Estimates, from a fitted model

# ML-estimated hardness [GPa]; ML-estimated melting point [K]; ML-estimated atomic volume [Å³]; ML-estimated highest phonon frequency [cm⁻¹]
TeS2 0.96, 567, 26.2, 376
Mo0.96Re0.04 2.78, 2782, 15.49, 273
Fe1.2Ni1.8C 7.4, 1299, 9.78, 657
YbTl2 0.81, 1025, 27.6, 120
Nd0.99Ce0.01GaO3 9.6, 1970, 11.54, 686
YSi2Mo2 7.9, 2215, 17.01, 432
Ba4CeGe3SbSe13 1.99, 1250, 29.8, 308
Gd6P17Pt6 7.3, 1628, 18.03, 426
HfOTaPHg4 3.05, 1123, 19.39, 438
HfPt3B2 8.2, 1815, 12.72, 587
Y4AlC3 6.6, 2057, 18.69, 595
NaGe5 3.46, 703, 22.7, 281
Sm3Al5O12 15.3, 2174, 11.13, 859
Ti0.95W0.05C 30.6, 3264, 10.55, 618
Mn2GaRu2 5.2, 1634, 13.79, 272
SiGa4C4 10.1, 1454, 12.40, 866